| formula | space group | theory | remark | predicted least direct gap [eV] |
|---|---|---|---|---|
| MgCoAs₂O₇ | No. 1 | ML-r2SCAN+U | - | 3.2 |
| Sr₃GdRhN₆ | No. 167 | ML-HSE06 | - | 1.5 |
| Ag2Tm2SnS6 | C2/m | ML-HSE06 | 4f levels left out | 1.9 |
| Ag2PdF4 | P21/c | ML-HSE06 | - | 3.0 |